| Formula | Functional | Remark | Schottky barrier to the conduction band [eV] |
|---|---|---|---|
| cubic LaZn(110)/rhombohedral B(01$\bar{1}$2) stack | ML-r2SCAN+rVV10 with HSE06 band edges | this method failed a lab check | 1.25 |
| Fm-3m Au(111) on I4/mmm K2UO4(001) | ML-r2SCAN+rVV10 with HSE06 band edges | this method failed a lab check | 2.36 |
| fcc Ni(111)/orthorhombic CoAsS(010) stack | ML-r2SCAN+rVV10 with HSE06 band edges | this method failed a lab check | 0.74 |
| cubic LaTe(100)/triclinic Ca$_{2}$V$_{2}$O$_{7}$(101) stack | ML-r2SCAN+rVV10 with HSE06 band edges | this method failed a lab check | 0.52 |